Estimates from a network trained on simulations for known or invented materials

ML-DFT-r2SCAN run on Ca2Sc15Zn3Co20 in P4_2/nnm finished: vl = 5.42 km s⁻¹
ML-DFT-r2SCAN run on Fe15V in Pm-3m finished: vl = 5.86 km s⁻¹
ML-DFT-r2SCAN run on Sc6Ge2SbS3 in C2/m finished: vl = 6.06 km s⁻¹
ML-r2SCAN+rVV10 run on MnCr4Se8 in R-3m finished: vl = 3.93 km s⁻¹
ML-DFT-r2SCAN run on AgRh3Mg2 in I4/m finished: vl = 5.07 km s⁻¹
ML-DFT-r2SCAN run on SrTiPdCo in Amm2 finished: vl = 4.05 km s⁻¹
ML-DFT-r2SCAN run on YIr4In2Al4 in I-42m finished: vl = 4.71 km s⁻¹
ML-DFT-r2SCAN run on Ti2CO2 in Pmn21 finished: vl = 8.97 km s⁻¹
ML-r2SCAN+rVV10 run on Ac2Sn3BiPd4 in Fmm2 finished: vl = 3.48 km s⁻¹
ML-DFT-r2SCAN run on LaMn2GeP in I4mm finished: vl = 4.87 km s⁻¹
ML-DFT-r2SCAN run on Ca3Y3Ga3CoSe3 in P4/nmm finished: vl = 4.88 km s⁻¹
ML-DFT-r2SCAN run on Na7CaZr23N16O15 in P-4m2 finished: vl = 7.00 km s⁻¹
ML-DFT-r2SCAN run on Na6Tb3GdGeO11 in P2_1 finished: vl = 5.26 km s⁻¹
ML-DFT-r2SCAN run on LaNiRuSb2 in P-31m finished: vl = 4.51 km s⁻¹
ML-DFT-r2SCAN run on LiBaRhF6 in P-31c finished: vl = 4.34 km s⁻¹
ML-DFT-r2SCAN run on Mn2VSe4 in C2/m finished: vl = 4.31 km s⁻¹
ML-DFT-r2SCAN run on Ir3As8 in P63/mcm finished: vl = 5.06 km s⁻¹
ML-DFT-r2SCAN run on ZrHfCoRu in P4mm finished: vl = 5.13 km s⁻¹
ML-r2SCAN+rVV10 run on Y6Si2PTe3 in C2/m finished: vl = 5.09 km s⁻¹
ML-DFT-r2SCAN run on SrCd(O2)2 in C2 finished: vl = 4.81 km s⁻¹
ML-DFT-r2SCAN run on Ta4Au2CN in P-3m1 finished: vl = 4.71 km s⁻¹
ML-DFT-r2SCAN run on Y2ZnSi2 in C2/m finished: vl = 5.92 km s⁻¹
ML-DFT-r2SCAN run on HfZr12Pd4Pt5 in P31m finished: vl = 4.48 km s⁻¹
ML-r2SCAN+rVV10 run on Bi2NiS5 in P2_1 finished: vl = 3.38 km s⁻¹